Estimates from a network trained on simulations for known or invented materials (not simulated directly):

cubic SrMg (111) contact on orthorhombic GeSe (100) | ML-r2SCAN+rVV10 with HSE06 band edges (remark: this method failed a lab check) | electron injection barrier 0.36 eV
β-Al0.25In0.5Ga1.25O3/β-Ga2O3 on β-Al0.5In0.5GaO3(−201) | an ML model of a dielectric-dependent hybrid + SOC (remark: this method failed a lab check) | VBO (first layer relative to the second layer) 0.23 eV
Li₅CuGa₂ [Cmmm] | ML-r2SCAN meta-GGA | estimated E_g 0.00 eV
Ca₂BN₂F [Pnma] | ML-r2SCAN meta-GGA | static dielectric constant 9.5
GaFe₂PC [P6̄m2] | ML-r2SCAN meta-GGA | bulk modulus B_0 149 GPa
Cs₂SnSi₃As₆ (110) [C2/c] | ML-r2SCAN meta-GGA | γ_surf 0.31 J/m^2
Ta10Ge6C [Pbam] | ML-r2SCAN meta-GGA | plasma frequency 2.84 eV
LaTlIr [Pnma] | ML-r2SCAN meta-GGA | heat of formation -0.53 eV/atom